Values estimated by a neural network for possibly hypothetical materials (not first-principles results)

Crystal & Method & W$_{ad}$ (unrelaxed) [J m-2] \\
\hline
Ti(0001)/1L PtS$_2$ junction & ML-r2SCAN+rVV10 & 5.71 \\